Surrogate-model predictions

With surrogate HSE06, we obtain for Ni<sub>i</sub>-Ta<sub>Hf</sub> in o-HfO<sub>2</sub> (No. 29) a binding energy of the complex (positive if bound) for Ta<sub>Hf</sub><sup>3-</sup> + Ni<sub>i</sub><sup>-</sup> -> (Ta<sub>Hf</sub>-Ni<sub>i</sub>)<sup>4-</sup> of 0.93 eV. Calculations on Si<sub>i</sub>-Li<sub>i</sub> in c-Si with ML-predicted HSE06 yield a binding energy of the complex (positive if bound) for neutral defects of 1.2 eV. Calculations on Re<sub>Ga</sub>-Cd<sub>Ga</sub> in wurtzite GaN (No. 186) with ML-HSE06 yield a binding energy of the complex (positive if bound) for Cd<sub>Ga</sub><sup>-</sup> + Re<sub>Ga</sub><sup>2+</sup> -> (Cd<sub>Ga</sub>-Re<sub>Ga</sub>)<sup>+</sup> of 1.11 eV. Calculations on N<sub>i</sub>-C<sub>Al</sub> in w-AlN with estimated HSE06 yield a binding energy of the complex (positive if bound) for C<sub>Al</sub><sup>+</sup> + N<sub>i</sub><sup>+</sup> -> (C<sub>Al</sub>-N<sub>i</sub>)<sup>2+</sup> of 1.51 eV.